Machine-learning estimates, not calculations

formula  method  ideal work of separation [J m⁻²]
Bi2MgO6(100) on top of ScNbO4(010)  ML-estimated r²SCAN+rVV10  1
Fe3Al2Si4(001) on top of Mo(110)  ML-estimated r²SCAN+rVV10  4.45